Estimated by a model fitted to DFT

surrogate HSE06 gives Nb on Ca's site next to P on Ca's site in CaF2 (Fm-3m) (remark: shallow levels aren't counted) a ε(-2/-3) above the valence band maximum of 8.27 eV.
ML-HSE06 predicts that P on the Si sublattice and Ba occupying one Si site side by side in β-Si3N4 (remark: shallow levels aren't counted) has a +1/0 level, VBM-referenced of 1.36 eV.
estimated HSE06 gives the nearest-neighbour pair of the Ta_Zr substitutional defect and the Ta_Zr substitutional defect in monoclinic ZrO2 (P21/c) (remark: shallow levels aren't counted) a ε(+2/+1) referenced to the valence band edge of 4.35 eV.
ML-estimated HSE06 gives the Ga_In substitutional defect and a single Na interstitial on neighbouring sites in c-In2O3 a complex binding energy, Ga_In(0) + Na_i(+1) → Ga_In–Na_i(+1) of 0.23 eV.
ML-r2SCAN predicts that the La_C–V_C complex carrying total charge +3 in SiC (3C) has a long-range migration barrier of 6.25 eV.
ML-predicted HSE06 predicts that W_Al + V_Al complex in charge state 0 in Al2O3 (corundum) has a migration barrier of 2.97 eV.
surrogate HSE06 gives a nearest-neighbor pair of a Sc_Ga substitution and Mo substituting for Ga in β-Ga2O3 (C2/m) an energy lowering upon pairing, Mo_Ga(+2) + Sc_Ga(0) → Mo_Ga–Sc_Ga(+2) of 0.02 eV.
ML-estimated HSE06 gives a complex of sodium in place of one hafnium atom and niobium substituting for hafnium in monoclinic HfO2 a binding energy (positive if they attract) (Na_Hf(-1) + Nb_Hf(+1) → Na_Hf–Nb_Hf(0)) of 0.44 eV.
ML-HSE06 gives the Pd-on-Ge substitution directly beside In occupying one Ge site in germanium a binding energy of the pair in charge state 0 of 0.7 eV.
ML-estimated HSE06 gives germanium substituting for zinc paired with a chromium interstitial in zinc-blende ZnS (remark: shallow levels aren't counted) a +1/0 charge-state transition energy above the VBM of 2.23 eV.
ML-HSE06 predicts that interstitial P diffusion in MgO (Fm-3m) (rock-salt, charge +1) has a rate-limiting migration barrier of 1.39 eV.
surrogate HSE06 gives O on N's site next to Sr on Ga's site in wurtzite GaN (remark: shallow levels aren't counted) a thermodynamic +1/0 level above the valence band of 0.23 eV.
ML-HSE06 gives the Ge_Si-Fe_i complex in α-quartz SiO2 a charge-conserving binding energy for Ge_Si(0) + Fe_i(0) → Ge_Si–Fe_i(0) of 0.49 eV.
estimated HSE06 gives Sn on B's site next to Ti on B's site in h-BN (P63/mmc) (remark: shallow levels aren't counted) a ε(0/-1) referenced to the valence band edge of 3.87 eV.
ML-predicted HSE06 predicts that a Re atom occupying a Zn site beside Hf in place of one Zn atom in wurtzite ZnO (remark: shallow levels aren't counted) has a transition level above valence band (+3/+2) of 2.1 eV.
estimated r2SCAN gives S interstitial in charge state -2 in ZnTe (F-43m) (zinc-blende) a rate-limiting migration barrier of 1.1 eV.
ML-predicted r2SCAN gives P_i^+1 in hexagonal La2O3 a migration barrier of 1.28 eV.
surrogate HSE06 predicts that one Mn atom in place of a host Al atom directly beside Sb substituting for Al in wurtzite AlN (remark: shallow levels aren't counted) has a thermodynamic charge transition level (0/-1) from the valence band of 4.13 eV.
estimated HSE06 gives the Ga_La-V_Al pair in rhombohedral LaAlO3 (remark: shallow levels aren't counted) an energy of the -3/-5 transition below the conduction band bottom of 0.23 eV.
estimated HSE06 predicts that As on P's site next to interstitial N in zinc-blende GaP (remark: shallow levels aren't counted) has a thermodynamic 0/-1 level above the valence band of 1.07 eV.
ML-estimated r2SCAN gives the Ti_Si-V_Si pair in charge state +1 in silicon a migration barrier of 1.91 eV.
ML-estimated HSE06 gives N substituting for As next to Sb substituting for Ga in ZB GaAs (remark: shallow levels aren't counted) a depth of the +2/+1 level below the CBM of 0.53 eV.
surrogate HSE06 gives a single Re atom replacing Ga and Te on the As sublattice on neighbouring sites in CuAu-I ordered InGaAs2 (an ordered alloy) (remark: shallow levels aren't counted) a ε(+2/+1) referenced to the valence band edge of 0.01 eV.
ML-estimated HSE06 predicts that the nearest-neighbour configuration of a single In atom replacing C and interstitial H in C (Fd-3m) has a binding energy for E_F pinned at the valence band's top of 1.59 eV.
ML-predicted r2SCAN gives C on Si moving with a neighbouring V_Si in TiSi2 (C54) a migration barrier of 1.03 eV.
estimated HSE06 predicts that a complex of F substituting for Se and Ge substituting for Zn in zinc-blende ZnSe (F-43m) has a complex binding energy, F_Se(+1) + Ge_Zn(+2) → F_Se–Ge_Zn(+3) of -0.61 eV.